Machine-learning estimates, not calculations

{"formula": "V3Ge(100)/CuInO2(11-20) interface", "xc": "ML-estimated r²SCAN+rVV10", "remark": "this method failed a lab check: work of separation", "work of separation [J/m²]": 3.03}
{"formula": "Fm-3m Au(110) on P63/mcm Zr5Si3(10-10)", "xc": "ML-estimated r²SCAN+rVV10", "work of separation [J/m²]": 3.87}
{"formula": "P6/mmm LaZn5(0001) on P63/mmc Tc(0001)", "xc": "ML-estimated r²SCAN+rVV10", "work of separation [J/m²]": 3.85}
{"formula": "V3Sb(110)/Ti3InN(110) interface", "xc": "ML-estimated r²SCAN+rVV10", "work of separation [J/m²]": 4.8}
{"formula": "Ti2C(111)/TbHg(111) interface", "xc": "ML-estimated r²SCAN+rVV10", "work of separation [J/m²]": 3.16}
{"formula": "Fe3Al(100)/ScGe(010) interface", "xc": "ML-estimated r²SCAN+rVV10", "work of separation [J/m²]": 2.56}
{"formula": "Fe(110)/scheelite-type HfGeO4(112) stack", "xc": "ML-estimated r²SCAN+rVV10", "remark": "this method failed a lab check: a work of adhesion's change between two substrates", "work of separation [J/m²]": 2.31}
{"formula": "TiN(100)/Ni2B(110) interface", "xc": "ML-estimated r²SCAN+rVV10", "work of separation [J/m²]": 2.65}
{"formula": "ZrB2(11-20)/NbRu(101) interface", "xc": "ML-estimated r²SCAN+rVV10", "work of separation [J/m²]": 4.57}
{"formula": "Ta(110)/CoSb3(110) interface", "xc": "ML-estimated r²SCAN+rVV10", "remark": "this method failed a lab check: work of separation", "work of separation [J/m²]": 3.14}
{"formula": "P4/mbm Nb3B2(100) on Pnnm PtGe2(101)", "xc": "ML-estimated r²SCAN+rVV10", "work of separation [J/m²]": 3.73}
{"formula": "Ti3AlC2(0001)/Sc5Ge3(0001) interface", "xc": "ML-estimated r²SCAN+rVV10", "work of separation [J/m²]": 3.41}